Provenance: each value below was estimated by a machine-learned model emulating the named method, and none was calculated or measured. Some random noise has been added.

The ML-estimated r2SCAN segregation energy (negative when the best interface site is more stable than a site inside the semiconductor) for N on the Ge sublattice at the interface between La3Se4 and Ge (001) (remark: an idealized interface) is -2.4 eV.
When substitutional In at the plane of contact between TiGe2 and Ge (111) (remark: an idealized interface) is treated with ML-estimated r2SCAN, the segregation energy (dopant energy at the best interface site minus that inside the semiconductor) is about -0.55 eV.
The ML-estimated r2SCAN data give the bulk-to-interface transfer energy (dopant energy at the best interface site minus that in the semiconductor) for a substitutional Sb atom at the junction of Ni and SiGe (110) (remark: an idealized interface) as -0.8 eV.
The value we adopt for the ML-estimated r²SCAN+rVV10 relaxed separation work (lower of the values for leaving the impurity on the film or on the substrate) of the Ru (0001)/MoO2 (-101) junction incorporating Al at 8.6 atoms per nm² (remark: this method has passed no lab check, and failed one on pairs that react) is 2.6 J/m².
[ML-estimated r2SCAN] The relaxed adhesion energy (work per area to split the interface, minimized over which surface keeps the impurity) for the Pd (111)/Ta2O5 (100) junction incorporating N at a coverage of 0.41 ML (remark: not checked against measurements) is about 0.04 J/m².
At the ML-estimated HSE06 level, the binding energy for neutral defects (energy released on pairing) for a Bi atom occupying an Al lattice site adjacent to Pd in an interstitial position in B3 aluminum arsenide is 0.7 eV.
For a Fe–Sn defect pair (Fe_i–Sn_Si) in Si, the ML-estimated HSE06 Eb for neutral pair from neutral constituents (energy released on pairing) is 0.3 eV.
The ML-estimated r2SCAN value of the interfacial work of separation (both surfaces relaxed, impurity retained by the one that binds it more strongly) for a film of Bi (0001) on B-terminated W2B (001) with Cl at 1.71 monolayer coverage at the interface (remark: not checked against measurements) is 0.0 J/m².
The short answer is that the ML-estimated r²SCAN+rVV10 relaxed adhesion energy (work per area to split the interface, minimized over which surface keeps the impurity) for baddeleyite-structured ZrO2 (001) coated with Fe (110), with H at a dose of 1.3e15 cm^-2 at the boundary (remark: this method failed a lab check: a work of adhesion's change between two substrates) is 0.4 J/m².
Estimated relaxed separation energy per unit area for the Ta (110)/Al-terminated Ti2AlN (0001) junction incorporating a sheet density of 5.2e14 Si atoms per cm² (remark: not checked against measurements) (ML-estimated r2SCAN): 2.41 J/m².
Our ML-estimated HSE06 estimate of the incremental interstitial binding energy for an interstitial Na atom held at a cluster of two S substituted next to a vacancy in α-germanium (remark: all defects neutral) is 2.6 eV.
Density functional theory with ML-estimated HSE06 puts the incremental binding energy (separate cluster and interstitial minus the combined complex, all neutral) for a vacant site bordered by three In in substitutional positions in diamond cubic Si (Fd-3m) with a single N interstitial attached at 3.0 eV.
ML-estimated r2SCAN puts the segregation energy (minimum dopant energy over interface sites minus its energy within the semiconductor) for one F atom in an interstitial position at the interface between GdSi and Si (110) (remark: an idealized interface) at -3.0 eV.
The defect-pair binding energy for a single Mn adatom captured by the Mo monovacancy in 1L-MoSe2 (remark: all defects neutral), according to ML-estimated HSE06, is 5.4 eV.
The ML-estimated HSE06 number for the total complex binding energy (summed formation energies of the neutral constituents minus that of the neutral cluster) of the dopant-decorated vacancy BIn3V in α-Ge is 3.4 eV.
ML-estimated HSE06 | the vacancy-centred C3BV cluster in silicon | total binding energy (energy released on assembling the neutral cluster from isolated neutral defects) | about 2.5 eV
